Estimates, from a fitted model

# ML-estimated fundamental gap [electron volts]; ML-estimated thermal conductivity λ [W/(m K)]
CoAgSe2: 0.42, 4.4
RbGdGeTe4: 1.17, 0.65
CsAs0.1Sb0.9Se2: 1.57, 0.54
BaAuF5: 3.55, 1.1
Ca3Mg3Ti0.01Te0.99P2O14 (P321, No. 150): 5.32, 1.6
Dy2Tm3V3SO14: 2.07, 1.9
K4Cu6Ge4Se13: 1.60, 0.9
ordered LiSn0.5Si0.5Se2: 1.93, 1.1
Zn0.8Sr0.2Se: 2.54, 1.3
Rb3La1.79Sb0.21Cl9: 5.09, 0.69
LiCdAs: 0.60, 4.4
Zn3CrN4: 1.73, 15
Ba3Bi2S7: 1.52, 0.74
Cu0.65Ga0.5228Al0.0922Ge0.375S2: 2.33, 1.8
Ca4LaSi3BO13: 6.96, 2.2
Zn0.3Co0.7S: 1.44, 5.3
BiSeBr0.85Cl0.15: 1.48, 0.64
NiSb6S8I4: 1.45, 0.9
RuSe1.98S0.02: 0.88, 10
Ca1.95Eu0.05Si: 1.32, 1.6
AgAlSeTe: 2.31, 0.73
NaSbS2O8: 4.60, 1.6
GaAlHgO4: 3.32, 3.2
terbium gallium borate (TbGa3(BO3)4): 6.02, 4.7
K2Li2MnBi2O6: 2.19, 1.1
Ca2CuMoO6: 1.93, 2.2
Li0.8Mg0.5Ge1.2Ga0.5N3: 3.74, 10
La0.04Ce0.96Cd3P3 (P6_3/mmc, No. 194): 0.70, 2.5
Rb2AgAsO4: 2.99, 0.9
Rb2PbBr3Cl3: 2.35, 0.49
NaO2Sb: 2.82, 2.8
RbBi(TeO3)2: 3.19, 0.9